Estimates from a network trained on simulations for real and hypothetical materials (not calculations):

When Lu3RhO6 in Cmc21 is calculated with ML-r²SCAN, the αh is 4.8.